Values estimated by a neural network for known or invented materials (not calculations):

Crystal & Space group & Functional & Result \\
\hline
NaMgScWN4 & Pc & ML-DFT (r2SCAN) & high-frequency dielectric constant 5.22 \\
AgAu3Sc4O8 & R-3m & ML-HSE06, on the structure from r²SCANh & electronic contribution to the relative permittivity at the HSE06 level 5.44 \\
Ca3Cd3Te4Se2 & P1 & ML-hybrid DFT (HSE06) & high-frequency dielectric constant 5.67 \\
Cs₃Cd₂SnF₉ & No. 164 & ML-DFT (r2SCAN) & high-frequency dielectric constant 2.74 \\
Na3PuH2O6 & P21/c & ML-DFT (r2SCAN) & high-frequency dielectric constant 3.29 \\
Sr2ZnF6 & Pnnm & ML-hybrid DFT (HSE06) & high-frequency dielectric constant 2.04 \\
BiAsS₃ & No. 11 & ML-r²SCAN and r²SCAN+rVV10 & high-frequency dielectric constant 11.9 \\
ordered KBa₁.₅Sr₀.₅AlO₄ & No. 62 & ML-hybrid DFT (HSE06) & high-frequency dielectric constant 3.14 \\
LiMg₂Sc₂AsS₄ & No. 12 & ML-DFT (r2SCAN) & r2SCAN-calculated ε_inf 7.57 \\
K3Li3Nb2O8 & R-3c & ML-hybrid DFT (HSE06) & high-frequency dielectric constant 2.71 \\
AcCr₃(BO₃)₄ & No. 155 & ML-HSE06, on the structure from r²SCAN+U & high-frequency dielectric constant 3.70 \\
Na2Ac3U6FeO23 & Cmcm & ML-hybrid DFT (HSE06) & high-frequency dielectric constant 4.32 \\
CaFeTi(PO4)3 & R3c & ML-hybrid DFT (HSE06) & high-frequency dielectric constant 3.19 \\
SrLaAlTiO6 & F-43m & ML-hybrid DFT (HSE06) & high-frequency dielectric constant 4.44 \\
GdSbTe₃ & No. 62 & ML-r²SCAN+rVV10 and PBEsol & high-frequency dielectric constant 17.2 \\
LaScWO₆ & No. 4 & ML-hybrid DFT (HSE06) & high-frequency dielectric constant 4.28 \\
AgAlSnSe4 & I-4 & ML-HSE06, on the structure from r²SCAN & electronic contribution to the relative permittivity at the HSE06 level 6.47 \\
CsThBS₄ & No. 11 & ML-DFT (r2SCAN) & r2SCAN-calculated ε_inf 4.93 \\
C₂₀H₈S₂ & No. 14 & ML-r²SCAN and r²SCAN+rVV10 & high-frequency dielectric constant 4.26 \\
LiBaP & No. 194 & ML-hybrid DFT (HSE06) & high-frequency dielectric constant 7.30 \\
Sr₂LiAgP₂O₈ & No. 59 & ML-DFT (r2SCAN) & r2SCAN-calculated ε_inf 2.93 \\
Li2AgVS4 & Fddd & ML-DFT (r2SCAN) & r2SCAN-calculated ε_inf 5.31 \\
Y₆ZnSi₂S₁₄ & No. 143 & ML-hybrid DFT (HSE06) & high-frequency dielectric constant 6.29 \\
MgRhF₆ & No. 148 & ML-PBEsol+U & high-frequency dielectric constant 2.92 \\